Calculated results with some random noise added

approximate HSE06 run on monoclinic HfO2 [P21/c], Ti on Hf's site next to interstitial H finished: energy gain upon Ti_Hf(-2) + H_i(-1) → Ti_Hf–H_i(-3) = -0.61 eV